Estimates, from a fitted model

For each compound: ML-estimated band gap energy [electron volts]; ML-estimated Debye temperature Θ_D [K]; ML-estimated Young's modulus [GPa]; ML-estimated Hill shear modulus [GPa]; ML-estimated enthalpy of formation ΔH_f [eV per atom]
I-4 Zn0.67Mn0.33Ga2Se4, 2.5 248 61 23.9 -0.80
orthorhombic CdAg$_2$GeSe$_4$, 1.4 179 39.6 14.4 -0.35
Ba$_2$TiSe$_4$, 1.5 179 39.0 15.2 -1.87
Zn$_{0.98}$Fe$_{0.02}$O, 3.3 422 116 43.8 -1.80
In8S8.1Te6.9, 1.3 196 40.8 15.9 -0.49
Fm$\bar{3}$m Si$_{0.96}$Cd$_2$Ge$_{0.04}$, 0.60 262 79 31.4 0.03
Sm2Ni0.92Mg0.08O4, 3.4 394 179 71 -3.06
P4$_2$/mbc Si$_{0.3}$Ge$_{0.7}$Te$_2$O$_4$, 3.3 278 65 26.2 -1.40
AgSc$_{0.05}$Y$_{0.95}$SiS$_4$, 3.0 281 62 24.0 -1.27
Ca$_2$MgI$_2$O$_2$, 5.1 254 55 22.8 -2.59
MnSbPS$_7$, 2.0 216 30.4 12.2 -0.38
Ag$_2$Al$_{1.8}$Bi$_2$In$_{0.2}$S$_3$Cl$_8$, 2.1 173 25.8 10.1 -1.06
C2 Ga$_4$(Cl$_2$S$_6$)$_3$, 2.6 186 18.6 7.2 -0.50
Ba$_4$Al$_4$Ge$_3$Se$_{14}$, 2.7 207 42.9 17.1 -1.32
GdAl(SbO$_4$)$_2$, 3.9 496 209 83 -2.50
Cl$_{0.3}$F$_{0.7}$, 4.2 175 14.2 5.5 -0.71